Machine-learning estimates, not calculations

crystal; space group; case; functional; migration barrier [eV]
zincblende ZnSe; -; interstitial Ge (Ge_i) diffusion, doubly positive; estimated r²SCAN; 0.81
SrTiO3; I4/mcm; F migration by the interstitial mechanism, tetragonal, charge +1; estimated r²SCAN; 1.9